Neural-network predictions for materials that may not exist

- amorphous Sc0.8Ta0.2O1.7 on Si3Ge: ML-r2SCAN with hybrid band edges (remark: a learned potential made the glass; this method failed a lab check) conduction-band edge of Sc0.8Ta0.2O1.7 above that of Si3Ge 1.60 eV
- Zn2TiMg (space group Fm-3m, cubic): ML-r2SCAN E_f -0.13 eV/atom